Surrogate-model predictions

HfO2 [Pca21], nearest-neighbour pair of the Cu interstitial and an extra H atom between lattice sites by estimated HSE06 => charge-conserving binding energy for Cu_i(+1) + H_i(+1) → Cu_i–H_i(+2) 0.01 eV